YZn3Al2 (P-62m) / ML-r2SCAN / estimated E_gap: 0.0 eV
Al0.3125Ga0.6875As0.8125P0.1875/AlAs1−xPx (x = 0.3125) interface, pseudomorphic on GaAs(001) / ML-HSE06 + spin-orbit coupling (remark: this method failed a lab check) / band offset CBM(second layer) − CBM(first layer): -0.4 eV